Neural-network predictions for materials that may not exist:

With ML-r2SCAN+rVV10, we obtain for Bi5As3S3(010) in Pmm2 a surface energy of 0.43 J/m2.

With ML-r²SCAN, we obtain for FeZn2AsO6 in C2/c a shear modulus of 64 GPa.

Calculations on Tl2SeBr4Cl2 in I4/mmm with ML-HSEsol (remark: without LO-TO splitting) yield a highest Γ-point phonon frequency of 281 1/cm.

Calculations on Ca8GeP5 in I-4 with ML-r²SCAN yield a shear modulus of 28.6 GPa.

Calculations on a native In interstitial in cryolite-type sodium hexafluoroindate (in the growth that favours it most) with ML-r2SCAN with HSE06 band edges (remark: further charges may be stable) yield a defect formation energy with EF halfway between the VBM and CBM of -0.72 eV.

Calculations on the junction between In0.0625Al0.0625Ga0.875P and Si1−xGex (x = 0.875) (substrate: GaAs(110)) with ML-HSE06+SOC (remark: this method failed a lab check) yield a conduction-band edge of Si0.125Ge0.875 above that of In0.0625Al0.0625Ga0.875P of -0.17 eV.

Calculations on a-Si37La3.2O21.5N38.2 with ML-r2SCAN+rVV10 (remark: a learned potential made the glass) yield a volumetric mass density of 3.23 g/cm^3.

With ML-r²SCAN, we obtain for Ga2Al14Lu3C9N7 in C2/c a r2SCAN electronic dielectric constant of 7.34.

Calculations on the junction between InAs and AlxGa1−xAs (x = 0.4375) (substrate: GaAs(001)) with ML-HSE06+SOC (remark: this method failed a lab check) yield a valence-band edge of InAs above that of Al0.4375Ga0.5625As of 0.58 eV.

With ML-r2SCAN+rVV10, we obtain for Ga3RhCa4 in Amm2 a shear modulus of 20.7 GPa.

With an ML model of the study of adsorption in HSE06 (starting from r2SCAN's structures), we obtain for the (10-10) surface of BIr2O6 in P321 a ΔE_H* (HSE06) of -1.62 eV.

With ML-r2SCAN with hybrid band edges, we obtain for the a-Y0.9Pr0.1O1.29N0.14/4H-SiC interface (remark: a learned potential made the glass; this method failed a lab check; 4f levels left out) an electron tunneling barrier of -0.12 eV.

Calculations on NH4HS2O7 in C2/m with ML-HSE yield an ε∞ of 2.26.

With ML-r2SCANh, we obtain for V4SnTl3O16 in Pmm2 a heat of formation of -1.90 eV per atom.

Calculations on the a-SiO2/a-HfO2 heterostructure with a ternary oxide interlayer of 75 cation% V and 25 cation% B with ML-r²SCAN (remark: a learned potential made the glass; this method failed a lab check; the HfO2 is largely crystalline) yield a shift in threshold voltage of -0.206 V.

Calculations on InCo(111) in Fdd2 with ML-r²SCAN yield a WF of 4.24 eV.

Calculations on a-GeTeSe (atomic ratio Ge:Te:Se = 20:36:44) with ML-r2SCAN+rVV10 (remark: a learned potential made the glass) yield an energy of formation from the elements of -0.06 eV per atom.

With ML-r²SCAN, we obtain for Pr3O4Cl in I-4m2 a lattice contribution to the thermal conductivity at 300 K (directional average, single isotope per element, r2SCAN + BTE) of 4.0 W/mK.

Calculations on Zr on Y's site in Y3Au3Bi4 in I-43d with ML-r2SCAN+rVV10 with HSE06 band edges (remark: further charges may be stable) yield a (1+/0) charge transition level above the VBM of 0.74 eV.

Calculations on Mn4(OH)9F7·H2O in P1 with ML-r2SCAN+rVV10 (remark: without LO-TO splitting) yield a highest Γ-point phonon frequency of 3693 1/cm.

Calculations on an AlF3(01-12)/AlP(110) junction with ML-r2SCAN+rVV10 with HSE06 band edges yield a valence-band edge of AlF3 above that of AlP of -6.29 eV.

Calculations on RhPd2Al8Sc4O in I-4m2 with ML-r²SCAN yield a B0 of 118 GPa.

Calculations on CdTl2Sc2Y6K4S16 in P-1 with ML-r2SCAN+rVV10 yield a B0 of 49.6 GPa.

With ML-r2SCAN+U and HSE06, we obtain for AgZnFeF6 in P-31c an ε∞ of 2.43.

With ML-r²SCAN, we obtain for CuTi2Zr in P4/mmm a predicted band gap Eg of 0.00 eV.

Calculations on a V(110) coating on Li2CO3(001) (zabuyelite structure) with ML-r2SCAN+rVV10 with HSE06 band edges yield a Schottky barrier Φn of 2.58 eV.

Calculations on a-ZrSiB (atomic ratio Zr:Si:B = 15:65:20) with ML-r²SCAN (remark: a learned potential made the glass) yield a volumetric mass density of 4.46 g/cm^3.

With ML-r²SCAN, we obtain for NiSi on InGaP2(001) an interfacial energy of 1.17 J/m2.

Calculations on Be3La on a-SiO2 with ML-r²SCAN (remark: a learned potential made the glass) yield an unrelaxed Wad of 2.31 J/m2.

With ML-HSE06+SOC, we obtain for the junction between Ge and MgS1−xTex (x = 0.125) (substrate: MgS(110)) (remark: this method failed a lab check) a valence-band edge of Ge above that of MgS0.875Te0.125 of 2.15 eV.

Calculations on Al4NiCr3 in P4/mmm with ML-r²SCAN yield a plasma energy of 3.02 eV.

Calculations on InAlAs2(001) covered by TaV2 with ML-r²SCAN yield an interfacial energy of 0.27 J/m2.